Estimated by a model fitted to DFT

hexagonal La2O3 (P-3m1), H interstitial next to interstitial Cu by surrogate HSE06 => binding energy (positive if they attract) (Cu_i(+1) + H_i(+1) → Cu_i–H_i(+2)) 0.13 eV
2H-MoS2, one Y atom in place of a host Mo atom next to a single Cu interstitial by estimated HSE06 => fixed-charge binding energy (q = 0) 0.66 eV